ML estimates

Q: What does ML-r²SCAN+rVV10 give for the Rh(001)/Pt<sub>2</sub>Si(112) (ThH2 structure) interface (remark: this method failed a lab check)?
A: The work of separation is 4.08 J/m².

Task: estimate the ML-r²SCAN+rVV10 result for Bi<sub>2</sub>Te<sub>3</sub>(0001) deposited on BaSb<sub>2</sub>O<sub>6</sub>(10-12) (remark: this method failed a lab check).
Answer: work of separation 0.31 J/m²

Task: estimate the ML-DFT-r2SCAN result for the neutral point defect V<sub>Zr</sub> in trigonal YZr<sub>6</sub>Nb<sub>4</sub>Ga<sub>2</sub>Ge<sub>9</sub> (P312) (Zr-rich).
Answer: formation energy E<sub>f</sub> 3.21 eV

Task: estimate the ML-r²SCAN+D3 result for amorphous gallium-tellurium (22 at.% Ga and 78 at.% Te) (remark: a learned potential made the glass).
Answer: estimated E<sub>g</sub> excluding tail states 0.95 eV

Q: What does ML-DFT-r2SCAN give for the (10-11) surface of Nb4CP2 (P-62m)?
A: The γ<sub>surf</sub> is 2.16 J/m².

Q: What does ML-r²SCAN+rVV10 give for rhombohedral Y<sub>2</sub>GeBr<sub>2</sub> (R-3m)?
A: The electron band mass is 0.37 m₀.

Task: estimate the ML-r²SCAN, quasi-harmonic to first order result for η′-Cu<sub>6</sub>Sn<sub>5</sub>.
Answer: r2SCAN-calculated average linear thermal expansivity at room temperature 17.6 ppm/°C

Task: estimate the ML-DFT-r2SCAN result for orthorhombic Sc<sub>6</sub>ZnMn<sub>5</sub> (Cmmm).
Answer: shear modulus of elasticity 37.7 GPa